Machine-learning estimates, not calculations

| Formula | Functional | Remark | Result |
|---|---|---|---|
| ZrB12(111) [Fm-3m]/CaSnF6(01-12) [R-3] | estimated r²SCAN+rVV10 | this method failed a lab check: work of separation | ideal work of separation (W_sep) 0.6 J/m2 |
| Zr(0001) [P63/mmc]/ScVO4(101) [I41/amd] | estimated r²SCAN+rVV10 | this method failed a lab check: work of separation | ideal work of separation (W_sep) 2.7 J/m2 |
| I4/mmm NbGa3(101) on Cmce LaOS(110) | estimated r²SCAN+rVV10 | this method failed a lab check: work of separation | ideal work of separation (W_sep) 1.8 J/m2 |
| Cr3Si(100) [Pm-3n]/Re(10-10) [P63/mmc] | estimated r²SCAN+rVV10 | - | ideal work of separation (W_sep) 5.8 J/m2 |
| CoAl(100) [Pm-3m]/PrOCl(001) [P4/nmm] | estimated r²SCAN+rVV10 | this method failed a lab check: work of separation | ideal work of separation (W_sep) 1.2 J/m2 |
| Fm-3m Au(110) on Pbcn Mo2C(010) | estimated r²SCAN+rVV10 | - | ideal work of separation (W_sep) 3.2 J/m2 |
| Pt(100) [Fm-3m]/Ge2As2Te5(0001) [P-3m1] | estimated r²SCAN+rVV10 | this method failed a lab check: work of separation | ideal work of separation (W_sep) 2.2 J/m2 |
| Im-3m Fe(100) on Fd-3m LaNi2(110) | estimated r²SCAN+rVV10 | - | ideal work of separation (W_sep) 3.2 J/m2 |
| ZrAl3(001) [I4/mmm]/SrPd2(110) [Fd-3m] | estimated r²SCAN+rVV10 | - | ideal work of separation (W_sep) 3.2 J/m2 |
| Fm-3m NdTe(100) on Fm-3m PbTe(100) | estimated r²SCAN+rVV10 | this method failed a lab check: work of separation | ideal work of separation (W_sep) 0.9 J/m2 |
| Nb3Te4(10-10) [P63/m]/AgYTe2(001) [P-421m] | estimated r²SCAN+rVV10 | this method failed a lab check: work of separation | ideal work of separation (W_sep) 0.7 J/m2 |
| Pd4S(100) [P-421c]/BaTiO3(11-20) [R3m] | estimated r²SCAN+rVV10 | this method failed a lab check: work of separation | ideal work of separation (W_sep) 1.2 J/m2 |
| MnPd(110) [P4/mmm]/Nb5Te4(100) [I4/m] | estimated r²SCAN+rVV10 | - | ideal work of separation (W_sep) 1.1 J/m2 |
| CaO(100) [Fm-3m]/GaGeTe(0001) [R-3m] | estimated r²SCAN+rVV10 | - | ideal work of separation (W_sep) 0.3 J/m2 |
| Pm-3m NbRh3(100) on P6/mmm ZrB2(0001) | estimated r²SCAN+rVV10 | - | ideal work of separation (W_sep) 5.8 J/m2 |
| Pm-3n Mo3Si(111) on R-3 CaSnF6(01-12) | estimated r²SCAN+rVV10 | this method failed a lab check: work of separation | ideal work of separation (W_sep) 1.4 J/m2 |
| I4/mmm HfH2(101) on Cm AlGa3N4(010) [wurtzite (11-20)] | estimated r²SCAN+rVV10 | this method failed a lab check: work of separation | ideal work of separation (W_sep) 2 J/m2 |
| Mg(0001) [P63/mmc]/CoGe2(201) [Cmce] | estimated r²SCAN+rVV10 | - | ideal work of separation (W_sep) 1.9 J/m2 |
| LaCuO3(11-20) [R-3c]/Si3N4(10-10) [P31c] | estimated r²SCAN+rVV10 | this method failed a lab check: work of separation | ideal work of separation (W_sep) 4 J/m2 |
| Fm-3m YH2(111) on Fm-3m Mg2Ge(110) | estimated r²SCAN+rVV10 | this method failed a lab check: work of separation | ideal work of separation (W_sep) 1.2 J/m2 |
| Ta4AlC3(0001) [P63/mmc]/Tm2O2S(0001) [P-3m1] | estimated r²SCAN+rVV10 | this method failed a lab check: work of separation | ideal work of separation (W_sep) 2.4 J/m2 |
| Pnma ZrGe(001) on Fm-3m Ag(110) | estimated r²SCAN+rVV10 | - | ideal work of separation (W_sep) 2 J/m2 |
| WN(10-10) [P-6m2]/Mo(100) [Im-3m] | estimated r²SCAN+rVV10 | - | ideal work of separation (W_sep) 3.6 J/m2 |
| ScS(100) [Fm-3m]/NaH(100) [Fm-3m] | estimated r²SCAN+rVV10 | this method failed a lab check: work of separation | ideal work of separation (W_sep) 0.5 J/m2 |
| LaS(100) [Fm-3m]/CuAl(001) [C2/m] | estimated r²SCAN+rVV10 | - | ideal work of separation (W_sep) 1.8 J/m2 |
| InN(10-10) [P63mc]/NaCl(100) [Fm-3m] | estimated r²SCAN+rVV10 | - | ideal work of separation (W_sep) 0.5 J/m2 |
| Pm-3m HfIr3(111) on Fm-3m Rb2Se(111) | estimated r²SCAN+rVV10 | this method failed a lab check: work of separation | ideal work of separation (W_sep) 1 J/m2 |
| interface between Ca(111) and baddeleyite-structured HfO2(−111) | estimated r²SCAN+rVV10 | this method failed a lab check: a work of adhesion's change between two substrates | separation work 1.3 J/m2 |
| VB2(10-11) [P6/mmm]/NaLuS2(10-14) [R-3m] | estimated r²SCAN+rVV10 | this method failed a lab check: work of separation | ideal work of separation (W_sep) 0.9 J/m2 |
| Sc(0001) on TaN-ended Ta2N(−12−11) (ε-Fe2N structure) | estimated r²SCAN+rVV10 | this method has passed no lab check, and failed one on pairs that react | separation work 3.7 J/m2 |
| R-3m AgInO2(01-12) on P21/c Ba3P14(010) | estimated r²SCAN+rVV10 | - | ideal work of separation (W_sep) 0.9 J/m2 |
| RbHoSe2(10-14) [R-3m]/Cu3TaTe4(110) [P-43m] | estimated r²SCAN+rVV10 | - | ideal work of separation (W_sep) 0.5 J/m2 |